amorphous Si37Sb13Ga50 / ML-HSE06 hybrid DFT (remark: a learned potential made the glass) / predicted E<sub>g</sub> excluding tail states 1.8 eV
a-Si-Al-Sc-O-N (cation ratio Si:Al:Sc = 60:32:8, N/(N+O) = 0.17) / ML-HSE06 hybrid DFT (remark: a learned potential made the glass) / predicted band gap including tail states 4.6 eV
amorphous As38Ge14Ga11S37 / ML-HSE06 hybrid DFT (remark: a learned potential made the glass) / predicted E<sub>g</sub> excluding tail states 2.0 eV
a-Ga–Si–Te–S (10 at.% Ga, 8 at.% Si, 19 at.% Te and 63 at.% S) / ML-r2SCAN+D3 (remark: a learned potential made the glass) / predicted E<sub>g</sub> excluding tail states 1.3 eV
amorphous Si84La9Ti4Mg3 oxide / ML-r2SCAN meta-GGA (remark: a learned potential made the glass) / predicted band gap including tail states 3.7 eV
amorphous Sb78Ti14Y8 oxide / ML-HSE06 hybrid DFT (remark: a learned potential made the glass) / predicted band gap including tail states 3.7 eV
a-Si–Se–S (30 at.% Si, 55 at.% Se and 15 at.% S) / ML-HSE06 hybrid DFT (remark: a learned potential made the glass) / predicted E<sub>g</sub> excluding tail states 3.1 eV
a-Si<sub>0.72</sub>Mg<sub>0.19</sub>Sc<sub>0.09</sub>O<sub>x</sub> / ML-r2SCAN meta-GGA (remark: a learned potential made the glass) / predicted band gap including tail states 4.4 eV